Estimated by a model fitted to DFT

According to ML-predicted HSE06, the complex formed by the nitrogen interstitial and a native silicon interstitial in diamond cubic elemental silicon has a binding energy Eb (isolated defects minus complex) for n-type limit, EF = Ec of 2.75 eV.

At the ML-estimated HSE06 level, the complex formed by copper on the molybdenum site and the fluorine interstitial in 2H-molybdenum(IV) sulfide (#194) shows a binding energy Eb (isolated defects minus complex) for Cu_{Mo}[0] + F_{i}[-] -> (Cu_{Mo}–F_{i})[-] of 0.38 eV.